Neural-network predictions for known or invented materials (not calculations).

When orthorhombic Be1 Ge1 Pd1 (space group No. 62) is calculated with ML-r2SCAN meta-GGA, the Fermi-level density of states is 0.220 per eV per atom.